Machine-learning estimates for materials that may not exist (not simulated directly).

When Y₂AuAs [P4/mmm] is calculated with ML-r²SCAN, the plasmonic FOM (−Re ε/Im ε) at 633 nm is 0.00.
When Ba₇PdAg₄ [Cm] is calculated with ML-r²SCAN, the plasmonic FOM (−Re ε/Im ε) at 633 nm is 0.67.